Formula & Space group & System & Theory & Remark & Result \\
\hline
Ge/In0.375Al0.625As0.5625Sb0.4375 heterostructure (substrate: InP(001)) & - & - & ML-HSE06 with spin–orbit coupling & this method failed a lab check & valence band step from the second layer to the first layer 0.49 eV \\
monoclinic Li3Ac2In2AgTe8 & P2, monoclinic & - & ML-r²SCAN & - & r2SCAN electronic dielectric constant 7.46 \\
amorphous InSiSeS (atomic ratio In:Si:Se:S = 5:18:50:27) & - & - & ML-r²SCAN & a learned potential made the glass & total dielectric constant (electronic + ionic) 6.71 \\
orthorhombic Mg2VAs3 & Cmc21, orthorhombic & vanadium interstitial, in the growth that favours it most & ML-r2SCAN with HSE06 band edges & further charges may be stable & midgap formation energy 1.56 eV \\
Ti2In5 on InGaAs2(001) & - & - & ML-r²SCAN & - & interfacial energy per unit area (γ_int) 0.59 J m⁻² \\
MgAlBO4 & Pnma & - & ML-r²SCAN & - & CBM effective mass 0.46 m_e \\
cubic ordered Cd0.25Zn0.75Te & P-43m, cubic & - & ML-HSE06 & - & optical dielectric constant 7.36 \\
hexagonal Bi2Te2S & P63mc, hexagonal & - & ML-r²SCAN & - & r2SCAN electronic dielectric constant 17.5 \\
Ta3Mn/amorphous SiO2 interface & - & - & ML-r²SCAN & a learned potential made the glass & unrelaxed work of adhesion 2.32 J m⁻² \\
monoclinic Al2NiO4(010) surface & C2/m, monoclinic & from the bulk band edges & ML-r²SCAN & - & ionisation energy 5.93 eV \\
cubic SrO(100) with a tetragonal Bi2O2Se(101) overlayer & - & - & ML-r2SCAN+rVV10 & this method failed a lab check & work of separation per unit area 0.65 J m⁻² \\
orthorhombic BaMgGa4O8(110) surface & Imm2, orthorhombic & from the bulk band edges & ML-r²SCAN & - & ionisation energy 7.12 eV \\
rhombohedral AgScO2(01-12) with a trigonal PtS2(0001) overlayer & - & - & ML-r2SCAN+rVV10 & this method failed a lab check & work of separation per unit area 0.48 J m⁻² \\
Al(001) on top of B-terminated MgB2(10−14) (aluminium diboride type) & - & - & ML-r2SCAN+rVV10 & this method failed a lab check & interface separation energy 1.97 J m⁻² \\
monoclinic SrMgMnSb2F16 & Cc, monoclinic & - & ML-r2SCAN+U+rVV10 & - & predicted E_gap 3.20 eV \\
amorphous GeCN (atomic ratio Ge:C:N = 92:4:4, mass density 2.272 g cm⁻³) & - & - & ML-r2SCAN+rVV10 & a learned potential made the glass & Young's modulus 96 GPa \\
triclinic C7H11N3O3 & P-1, triclinic & - & ML-r2SCAN+rVV10 & - & predicted E_gap 3.47 eV \\
cubic yttrium monoantimonide & Fm-3m, cubic & - & ML-r2SCAN+rVV10 & - & plasma frequency ωp 2.24 eV \\
triclinic SrBi6O4(PO4)4 & P-1, triclinic & C substitutional on Bi (C_Bi) & ML-r2SCAN with HSE06 band edges & further charges may be stable & (0/+1) donor level above the valence band 2.85 eV \\
Pt(110)–h-BN monolayer interface & - & - & ML-r2SCAN+rVV10 with HSE06 band edges & this method failed a lab check & Schottky barrier height for electrons 2.89 eV \\
rhombohedral Ca2AsI(0001) contacted by hexagonal Hf5Si3(0001) & - & - & ML-r2SCAN+rVV10 with HSE06 band edges & this method failed a lab check & Schottky barrier height for electrons 0.75 eV \\
monoclinic SbS2(100) surface & C2/m, monoclinic & - & ML-r2SCAN+rVV10 & - & γ_surf 0.30 J m⁻² \\
interface between PtGa2 and GaP(110) & - & - & ML-r²SCAN & - & interfacial energy per unit area (γ_int) 1.01 J m⁻² \\
orthorhombic SmAuCo2 & Amm2, orthorhombic & - & ML-r²SCAN & - & intrinsic resistivity at 300 K 48 μΩ-cm \\